These notes report only estimates from a machine-learned model of what the named methods would give, not calculations or measurements. Some random noise has been added.

For a single Co interstitial trapped by a vacant site bordered by one Be in substitutional positions in silicon, the trapping energy (energy released when the neutral cluster binds one more neutral interstitial) at the estimated HSE06 level of theory is 3.6 eV.
With the estimated HSE06 functional, the defect-pair binding energy for B on a host lattice site immediately neighbouring an extra S atom between lattice sites in silicon (remark: all defects neutral) works out to about 0.9 eV.
Estimated sequential binding energy (energy with which the preformed neutral cluster holds one further neutral interstitial) for the complex formed when Ta at an interstitial site joins a complex of one vacancy and four Ga on adjoining lattice sites in Si (Fd-3m) (estimated HSE06): 1.82 eV.
With the estimated HSE06 functional, the interstitial trapping energy (energy before capture minus energy after, neutral charge states throughout) for an extra Li atom between lattice sites trapped by the vacancy-centred BeV cluster in silicon works out to 1.8 eV.
Within the estimated HSE06 approximation, the pairwise binding energy for a defect pair in SiGe with Ca occupying one Si site next to Be occupying one Si site (remark: all defects neutral) takes the value about 1.07 eV.
The estimated HSE06 prediction for the binding energy of the added interstitial of interstitial Ru bound to the SV complex in Ge (remark: all defects neutral) is about 3.63 eV.
The estimated HSE06 number for the complex binding energy (sum of the two neutral formation energies minus that of the neutral pair) of Cd at a site normally held by Si paired with the Co-on-Ge substitution at nearest-neighbour distance in SiGe is 0.36 eV.
The estimated HSE06 number for the pair binding strength (energy by which the neutral pair lies below its separate neutral constituents) of Pd substituting for Si and one Pt atom in an interstitial position on neighbouring sites in Si (Fd-3m) is 1.7 eV.
Applied to a monovacancy with one Mg substituted in its first shell in Ge (Fd-3m) after capturing the vanadium interstitial (remark: all defects neutral), estimated HSE06 gives the interstitial trapping energy as about 2.60 eV.
Estimated HSE06 | the Cr interstitial attached to the Al3V complex in silicon | interstitial binding energy (relative to the existing neutral cluster and a distant neutral interstitial, positive if bound) | 2.19 eV
For a system consisting of Mn substituting for Ge paired with one Be atom in place of a host Ge atom at nearest-neighbour distance in Ge, the estimated HSE06 defect-pair binding energy (all species neutral, positive for attraction) is 0.1 eV.
The estimated HSE06 data give the defect-pair binding energy for substitutional Na on the Si site and a single Nb atom replacing Ge on neighbouring sites in SiGe (remark: all defects neutral) as about 2.66 eV.
Result for a vacant site bordered by one In and three N in substitutional positions in silicon, estimated HSE06 level, full dissociation energy (cost of separating the cluster into a vacancy and individual dopants, all neutral): about 8.51 eV.
The entry for a dopant-vacancy complex of composition Al2In2V in Ge (remark: all defects neutral) records the estimated HSE06 total vacancy-dopant binding energy as about 3.18 eV.
In this work, the capture energy (drop in energy on adding one neutral interstitial to the neutral cluster) for one Cu atom in an interstitial position added to a vacant site bordered by one C in substitutional positions in Si (Fd-3m) at the estimated HSE06 level is about 4.2 eV.
This section concerns the nearest-neighbour pair of Sc occupying one Ge site and substitutional Cd on the Ge site in SiGe (F-43m), whose pair binding strength (energy by which the neutral pair lies below its separate neutral constituents) in estimated HSE06 is 1.0 eV.
Going by estimated HSE06, the defect-pair binding energy (all species neutral, positive for attraction) for the Cd-on-Si substitution next to one Fe atom in place of a host Ge atom in SiGe, ordered as zinc blende (the real alloy is random) should be 0.34 eV.
The value we adopt for the estimated HSE06 pairing energy (isolated neutral defects minus neutral pair, positive if bound) of O at a site normally held by Si as a nearest neighbour of the Pt_Ge substitutional defect in SiGe, ordered as zinc blende (the real alloy is random) is 1.3 eV.
